Surrogate-model predictions

A complex of Si on the C site and Mg on the Si site in 4H-carborundum (space group #186) was studied in ML-predicted HSE06 (remark: shallow levels aren't counted), where its charge-state transition level (−1/−2) referenced to the VBM equals 2.17 eV.